Predictions of a model fitted to DFT for materials that may not exist (not simulated directly):

Calculations on SbO(AsO4) in No. 15 with ML-r2SCAN+rVV10 (remark: without LO-TO splitting) yield a highest Γ-point phonon frequency of 962 1/cm. Calculations on K3LiU2Pd3S8 in No. 160 with ML-r2SCAN+rVV10 (remark: without LO-TO splitting) yield a highest Γ-point phonon frequency of 385 1/cm. With ML-r2SCAN+U, we obtain for La10FeTi4O20 in I4/m (remark: without LO-TO splitting) a highest Γ-point phonon frequency of 637 1/cm. With ML-r2SCANh, we obtain for barium thiocyanate in No. 14 (remark: without LO-TO splitting) a highest Γ-point phonon frequency of 2162 1/cm. With ML-r2SCAN, we obtain for Gd7Zn8Co2B14O46 in No. 139 (remark: without LO-TO splitting) a highest Γ-point phonon frequency of 1272 1/cm. With ML-r2SCAN, we obtain for Na8Cu2Si3Se11 in No. 14 (remark: without LO-TO splitting) a highest Γ-point phonon frequency of 461 1/cm. With ML-r2SCAN+U, we obtain for ZnFeCoO4 in No. 74 (remark: without LO-TO splitting) a highest Γ-point phonon frequency of 680 1/cm. With ML-r2SCAN+U, we obtain for La3Al5O12 garnet (remark: without LO-TO splitting) a highest Γ-point phonon frequency of 813 1/cm.